Estimated by a model fitted to DFT

ML-predicted HSE06 predicts that a single Ga atom replacing Al immediately neighbouring one Si atom in place of a host N atom in wurtzite AlN has a charge-conserving binding energy for Ga_Al(0) + Si_N(-1) → Ga_Al–Si_N(-1) of 0.38 eV. ML-estimated HSE06 predicts that the nearest-neighbour pair of a single Fe interstitial and S on the O sublattice in β-Ga2O3 [C2/m] has a pair binding energy at total charge +4 of -0.74 eV. ML-HSE06 gives the P_Al substitutional defect paired with the Ta_Al substitutional defect at nearest-neighbour distance in α-Al2O3 a charge-neutral pair binding energy of 1.98 eV. estimated HSE06 predicts that the F_C-Fe_i pair in 4H-SiC [P63mc] has a stabilization energy of the pair in F_C(+2) + Fe_i(+1) → F_C–Fe_i(+3) of 0.22 eV. ML-HSE06 predicts that an aluminum atom occupying a hafnium site paired with hafnium on the oxygen site in monoclinic HfO2 has a pair binding energy at total charge +5 of 3.44 eV. surrogate HSE06 gives the Pt_Si-N_i complex in diamond cubic Si [Fd-3m] an energy gain upon Pt_Si(-1) + N_i(0) → Pt_Si–N_i(-1) of 1.62 eV. surrogate HSE06 gives a nearest-neighbor pair of niobium on the gallium site and substitutional silver on the gallium sublattice in zinc-blende GaP a fixed-charge binding energy for Ag_Ga(-1) + Nb_Ga(+1) → Ag_Ga–Nb_Ga(0) of 1.11 eV. surrogate HSE06 gives a complex of the C_Si substitutional defect and Cu substituting for Si at nearest-neighbour separation in α-quartz SiO2 a binding energy of the complex formed via C_Si(+1) + Cu_Si(0) → C_Si–Cu_Si(+1) of 1.38 eV. estimated HSE06 predicts that the Ag_Zr-Be_Zr complex in monoclinic ZrO2 has a charge-neutral pair binding energy of 1.42 eV. estimated HSE06 predicts that a complex of a Ga_Be substitution and Y on the Be site in wurtzite BeO has a fixed-charge binding energy for Ga_Be(-1) + Y_Be(+1) → Ga_Be–Y_Be(0) of 1.31 eV. surrogate HSE06 predicts that the Zr_B substitutional defect with the Sc-on-B substitution as its nearest neighbour in zinc-blende BAs has a binding energy in the neutral charge state of 0.09 eV. surrogate HSE06 gives the N vacancy and the Hf_Si substitutional defect side by side in beta-Si3N4 [P63/m] a binding energy of the +1 complex of 1.27 eV.